These calculated values have been blurred a little, so none is exact

formula; system; theory; E_b for As(Si)⁺ + V(C)²⁺ ⇌ (As(Si)-V(C))³⁺ (energy cost of separating the pair) [eV]
4H-SiC; V(C)–As(Si); approximate HSE06; -0.26